Formula  Symmetry  Case  Theory  Remark  Result
Pb(001)/VSi-ended V$_3$Si(001) (A15 structure) interface  -  -  ML-r²SCAN+rVV10  this method failed a lab check  interface separation energy 1.95 J/m^2
Ho2Al3Ge4  Cmce  -  ML-DFT (r2SCAN)  -  electron-phonon resistivity at 300 K 34.4 uOhm cm
In(101)/MoB(112) (α-MoB structure) interface  -  -  ML-r²SCAN+rVV10  this method failed a lab check  interface separation energy 2.06 J/m^2
Pt$_3$Sn(111)/Al$_2$SiO$_5$(001) (andalusite structure) interface  -  -  ML-r²SCAN+rVV10 with HSE06 band edges  -  barrier height Φ$_{Bn}$ 4.13 eV
VH2 on AlN(10-10)  -  -  ML-DFT (r2SCAN)  -  interfacial energy 2.19 J/m^2
In0.0625Ga0.9375Sb/InAs on InP(001)  -  -  ML-HSE06 with spin–orbit coupling  this method failed a lab check  electron barrier from In$_{0.0625}$Ga$_{0.9375}$Sb into InAs -0.98 eV
SnCuTb3Se7  P6_3  missing Tb atom (v_Tb), growth conditions most conducive to defect formation  ML-r²SCAN+rVV10 with HSE06 band edges  further charges may be stable  formation energy with the Fermi level at midgap 1.78 eV
La$_3$LuZr$_2$N$_6$  I4/mmm  -  ML-DFT (PBEsol)  -  electron-phonon resistivity at 300 K 29.0 uOhm cm
NiSi9  R-3m  -  ML-DFT (r2SCAN)  -  E$_{form}$ -0.02 eV per atom
GaIrGe  I4$_1$md  -  ML-DFT (r2SCAN)  -  electron-phonon resistivity at 300 K 59 uOhm cm
cubic LuS(100)/cubic NaCl(100) stack  -  -  ML-r²SCAN+rVV10  this method failed a lab check  work of separation per unit area 0.36 J/m^2
InP$_{0.0625}$As$_{0.9375}$–In$_{0.9375}$Al$_{0.0625}$As$_{0.25}$P$_{0.75}$ heterointerface on a (110) InAs substrate  -  -  ML-HSE06 with spin–orbit coupling  this method failed a lab check  electron barrier from InAs$_{0.9375}$P$_{0.0625}$ into In$_{0.9375}$Al$_{0.0625}$As$_{0.25}$P$_{0.75}$ 0.24 eV
Sr$_4$Te$_3$  R$\bar{3}$m  -  ML-r²SCAN, from the Fermi surface  -  ⟨ω$_p$⟩ 0.93 eV
amorphous Zn36Sn25In22Ga17 oxide  -  -  ML-r²SCAN+rVV10  a learned potential made the glass  modulus of elasticity 110 GPa
HfMoWO8  C2, #5  -  ML-DFT (r2SCAN)  -  m$_e$* 2.08 mₑ
HgS  F$\bar{4}$3m  point defect Ba$_{\mathrm{Hg}}$  ML-hybrid DFT (HSE06)  further charges may be stable  transition level ε(0/+) measured from the VBM 0.02 eV
Ga$_2$SeS$_2$  Cc  (010) slab  ML-r²SCAN+rVV10  -  surface formation energy 0.58 J/m^2
V$_2$Ga$_5$ contact on AlN(10$\bar{1}$0)  -  -  ML-DFT (r2SCAN)  -  interfacial energy 2.17 J/m^2
Pu$_8$AsSb$_3$S$_4$  R$\bar{3}$m  -  ML-DFT (r2SCAN)  -  intraband plasma frequency 1.01 eV
Sc impurity in Cu at T = 450 K  -  -  ML-DFT (r2SCAN)  -  free energy of grain boundary segregation -0.86 eV
a-AlBSiO$_x$ (Al:B:Si = 73:19:8)  -  -  ML-r²SCAN+rVV10  a learned potential made the glass  modulus of elasticity 129 GPa
orthorhombic Pt$_2$Ge$_3$(100)/rhombohedral CuRhO$_2$(01$\bar{1}$2) contact  -  -  ML-r²SCAN+rVV10 with HSE06 band edges  this method failed a lab check  barrier height Φ$_{Bn}$ 1.23 eV
HgS$_2$O$_6$F$_2$  P$\bar{3}$  (10$\bar{1}$1) slab  ML-DFT (r2SCAN)  -  VBM depth below vacuum 8.42 eV
C$_{15}$H$_{14}$BrTaO  P$\bar{1}$  -  ML-r²SCAN+rVV10  -  m$_e$* 9.2 mₑ
Y2NiAg  P21/m  -  ML-DFT (r2SCAN)  -  bulk elastic modulus 72 GPa
Y$_3$Au$_4$Al$_7$  Immm  (011) slab  ML-DFT (r2SCAN)  -  WF 3.96 eV
a-ScZrTiO$_x$ (Sc:Zr:Ti = 39:33:28)  -  -  ML-r²SCAN+rVV10  a learned potential made the glass  formation energy -3.62 eV per atom
SrZnGe$_2$O$_6$  C2/c  (001) slab, from the bulk band edges  ML-DFT (r2SCAN)  -  VBM depth below vacuum 6.28 eV
In$_8$MgSc$_{18}$C$_{27}$  R3m  -  ML-r²SCANh  -  estimated band gap 0.00 eV
crystalline ScN deposited on a-Al$_2$O$_3$  -  -  ML-DFT (r2SCAN)  a learned potential made the glass  work of separation with slabs frozen at the interface geometry 1.75 J/m^2
Gd$_6$Ga$_2$Ag$_6$Se$_3$S$_{12}$  Cm  -  ML-DFT (r2SCAN)  -  elastic shear modulus 26.2 GPa
cubic HfPdSn(110)/monoclinic ZrSe$_3$(001) heterostructure  -  -  ML-r²SCAN+rVV10 with HSE06 band edges  -  hole barrier from HfPdSn into ZrSe$_3$ 0.43 eV